monoclinic YLi2AsO (P21/c, no. 14) (at T = 300 K) was studied in ML-DFT (r2SCAN), where its isotopically pure lattice thermal conductivity equals 4.4 W/(m K).

monoclinic Sn2ZnAsN5 (P21, no. 4) was studied in ML-DFT (r2SCAN), where its mean lattice thermal conductivity with one isotope of each element at 300 K by the Boltzmann equation in r2SCAN equals 16.4 W/(m K).

Within ML-DFT (r2SCAN), TiZnAgF6 (I4/mcm) (at 300 K) is found to have an isotopically pure lattice thermal conductivity of 1.59 W/(m K).

Within ML-DFT (r2SCAN), orthorhombic Hf3BN5 (Pbam, no. 55) (at T = 300 K) is found to have an isotopically pure lattice thermal conductivity of 7.3 W/(m K).

rhombohedral yttrium gallium sulfide Y3GaS6 (R3, no. 146) was studied in ML-DFT (r2SCAN), where its mean lattice thermal conductivity with one isotope of each element at 300 K by the Boltzmann equation in r2SCAN equals 1.30 W/(m K).

Within ML-DFT (r2SCAN), tetragonal SnHg2GeP4 (I-4, no. 82) (temperature: 300) is found to have a mean lattice thermal conductivity with one isotope of each element at 300 K by the Boltzmann equation in r2SCAN of 2.11 W/(m K).

tetragonal BaSb2Al4O12 (I4/m, no. 87) (at T = 300 K) was studied in ML-DFT (r2SCAN), where its isotopically pure lattice thermal conductivity equals 8.5 W/(m K).

LaWN3 (C2/c) (at 300 K) was studied in ML-DFT (r2SCAN), where its isotopically pure lattice thermal conductivity equals 4.0 W/(m K).

Within ML-r2SCAN+rVV10, tetragonal Sb2MoTe4 (I-42m, no. 121) (temperature: 300) is found to have a mean lattice thermal conductivity with one isotope of each element at 300 K by the Boltzmann equation in r2SCAN of 2.55 W/(m K).

Within ML-DFT (r2SCAN), orthorhombic strontium hafnium titanium oxide Sr4Hf3TiO12 (Amm2, no. 38) (at T = 300 K) is found to have an isotopically pure lattice thermal conductivity of 3.2 W/(m K).

orthorhombic magnesium thorium nitride MgThN2 (Pna21, no. 33) was studied in ML-r2SCAN+rVV10, where its mean lattice thermal conductivity with one isotope of each element at 300 K by the Boltzmann equation in r2SCAN equals 8.3 W/(m K).

monoclinic C8H8ClIO (P21/c, no. 14) (temperature: 300) was studied in ML-r2SCAN+rVV10, where its mean lattice thermal conductivity with one isotope of each element at 300 K by the Boltzmann equation in r2SCAN equals 1.25 W/(m K).

hexagonal lanthanum orthophosphate (LaPO4) (P6222, no. 180) was studied in ML-DFT (r2SCAN), where its mean lattice thermal conductivity with one isotope of each element at 300 K by the Boltzmann equation in r2SCAN equals 4.0 W/(m K).

Within ML-r2SCAN+rVV10, monoclinic Cu16Ga16InLiTe17S17 (Cm, no. 8) (at T = 300 K) is found to have an isotopically pure lattice thermal conductivity of 4.5 W/(m K).

Within ML-r2SCAN+rVV10, monoclinic actinium scandium indium nitride Ac6Sc2InN9 (P21, no. 4) is found to have a mean lattice thermal conductivity with one isotope of each element at 300 K by the Boltzmann equation in r2SCAN of 2.04 W/(m K).

monoclinic rubidium mercury selenide Rb2HgSe2 (C2/m, no. 12) (temperature: 300) was studied in ML-r2SCAN+rVV10, where its mean lattice thermal conductivity with one isotope of each element at 300 K by the Boltzmann equation in r2SCAN equals 0.71 W/(m K).